# ML estimates for real and hypothetical materials (not first-principles results)

formula, symmetry, system, theory, remark, result
monoclinic CoCrAl5Nb5Hf4, No. 5, -, ML-r2SCAN, -, estimated band gap 0.00 eV
Y11Ir4Al9, P21/m, -, ML-r2SCAN, -, plasma frequency 2.43 eV
SmZnCuSnAsO2, P63mc, -, ML-r2SCAN, -, formation energy -1.51 eV/atom
orthorhombic Sr3SiO(010)/cubic ZnS(110) stack, -, -, ML-r2SCAN+rVV10 with HSE06 band edges, -, valence offset (film less substrate) 2.47 eV
AlAsO4, I-4, -, ML-r2SCAN, without LO-TO splitting, highest zone-center phonon frequency 976 cm-1
triclinic AlBe6Zn8LiS16, No. 1, -, ML-r2SCAN+rVV10, -, estimated band gap 3.80 eV
tetragonal AlZn2AgO4, No. 121, (101) facet, ML-RPBE, -, adsorption energy of OH by RPBE 0.89 eV
hexagonal GaCoNb, No. 194, "neutral vacancy on the Co sublattice, Co-rich growth conditions", ML-r2SCAN, -, formation energy 0.89 eV